Approximate values from a learned model for possibly hypothetical materials (not first-principles results):

We ran ML-r²SCAN+rVV10 on LiIn4P3Te2 (space group I-4m2) and found that its hole mass is 0.54 m_e.

We ran ML-DFT (r2SCAN) on Hf2ZrPd2Ni2As4 (space group Pm) and found that its formation energy is -0.84 eV per atom.

When DyFe3CoO7 (space group Pnma) is calculated with ML-DFT (r2SCAN), the shear modulus is 76 GPa.

When melt-quenched amorphous SiO2-Al2O3-Ta2O5 (molar ratio 72.6:17.8:9.6) is calculated with ML-hybrid DFT (HSE06) (remark: a learned potential made the glass), the predicted gap with tail states is 5.07 eV.

We ran ML-DFT (r2SCAN) on ZrRhIn2 (space group I4/mmm) and found that its shear modulus is 47.0 GPa.

When a V_{Sc}^0 center in Sc2Ni3Al5 (space group Cmc21) (under scandium-rich conditions) is calculated with ML-DFT (r2SCAN), the formation energy is 3.21 eV.

We ran ML-DFT (r2SCAN) on Ca5Mg5Re2Ir3Rh10 (space group Cmmm) and found that its formation energy is -0.39 eV per atom.

We ran ML-r²SCAN with hybrid band edges on amorphous Mg0.9Hf0.1O1.1 on SiGe3 (remark: a learned potential made the glass; this method failed a lab check) and found that its electron barrier is 2.13 eV.

We ran ML-r²SCAN+rVV10 on the TaN(110)/monolayer SnS junction and found that its unrelaxed work of separation is 3.93 J/m².

When the Bi2S3(100)/CuSbS2(001) heterojunction is calculated with ML-r²SCAN+rVV10 with HSE06 band edges, the valence offset (film less substrate) is -0.77 eV.

When crystalline Zr3Mo on amorphous ZrO2, with 7 interfacial O atoms per nm² is calculated with ML-DFT (r2SCAN) (remark: a learned potential made the glass), the unrelaxed work of separation is 3.29 J/m².

When Sr0.5Pb0.5TiO3/SrSnO3 on AgNbO3(001) is calculated with an ML model of a dielectric-dependent hybrid+SOC (remark: this method failed a lab check), the hole barrier from the first layer into the second is 1.81 eV.

We ran ML-hybrid DFT (HSE06) on Ba4Ra8LaNp3S24 (space group R-3) and found that its predicted band gap is 1.48 eV.

We ran ML-DFT (r2SCAN) on melt-quenched amorphous As47Ge31Se22 (remark: a learned potential made the glass) and found that its static dielectric constant is 17.2.

When a Ga_{Ge} center in chalcopyrite MgGeAs2 is calculated with ML-r²SCAN with HSE06 band edges (remark: further charges may be stable), the transition level above valence band (0/-1) is 0.01 eV.

We ran ML-r²SCAN+rVV10 with HSE06 band edges on a V_{P} center in Ca4SiP4 (space group P42/nmc) (remark: further charges may be stable) and found that its transition level above valence band (+1/0) is 1.05 eV.

When bilayer HfS2 is calculated with ML-r²SCAN+rVV10 (remark: this method failed a lab check), the work of separation is 0.273 J/m².

When LiCuZnGeS4 (space group I-4) is calculated with ML-r²SCAN+rVV10, the shear modulus is 29.3 GPa.

We ran ML-DFT (r2SCAN) on amorphous Y43Mg30Si27 oxide (remark: a learned potential made the glass) and found that its formation energy is -3.33 eV/atom.

When a V_{N} center in Na2Ga15B6C2N19 (space group C2) is calculated with ML-DD-RSH-CAM (remark: further charges may be stable), the transition level above valence band (+1/0) is 3.31 eV.

When Cu vacancy diffusion in Cu2LuGaTe4 (space group I-42m) (ion charge: 1, path: the easiest) is calculated with ML-r²SCAN+rVV10 on a learned potential's paths, the migration barrier is 0.78 eV.

We ran ML-DFT (r2SCAN) on LaRhN2 (space group R-3m) and found that its bulk modulus is 197 GPa.

When amorphous Ca78Ta15C5Sc2 is calculated with ML-DFT (r2SCAN) (remark: a learned potential made the glass), the density is 2.55 g/cm³.

We ran ML-r²SCAN+rVV10 on a Ru(0001) coating on HfSiO4(100) (zircon structure) (remark: this method failed a lab check) and found that its work of separation is 1.19 J/m².

When Pnnm CaCl2(010) on P-1 Mg2V2O7(001) is calculated with ML-r²SCAN+rVV10 with HSE06 band edges, the valence offset (film less substrate) is 0.74 eV.

When Ta4AsS5 (space group C2/m) is calculated with ML-DFT (r2SCAN), the formation energy is -1.06 eV per atom.

We ran ML-DFT (r2SCAN) on melt-quenched amorphous GeO2-Y2O3 (molar ratio 93.6:6.4) (remark: a learned potential made the glass) and found that its formation energy is -2.26 eV/atom.

We ran ML-hybrid DFT (HSE06) on a F_{Te} center in Ga2TeS2 (space group I41md) (remark: further charges may be stable) and found that its transition level above valence band (0/-1) is 1.60 eV.

When SmNi(SO4)(OH)3 (space group Pnma) is calculated with ML-r²SCAN+U (remark: without LO-TO splitting), the highest zone-center phonon is 3716 cm⁻¹.

We ran ML-DFT (r2SCAN) on amorphous W83Ga17 (remark: a learned potential made the glass; the modulus is about 15% above a fully relaxed glass's) and found that its Young's modulus is 204 GPa.

We ran an ML model of a dielectric-dependent hybrid+SOC on a SrZrO3/BaxCa1−xHfO3 (x = 0.5) heterostructure, (001) orientation, at the in-plane lattice constant of CaZrO3 (remark: this method failed a lab check) and found that its hole barrier from the first layer into the second is -0.01 eV.

We ran ML-hybrid DFT (HSE06) on Sm3CuZrS7 (space group P63) and found that its electronic permittivity is 7.03.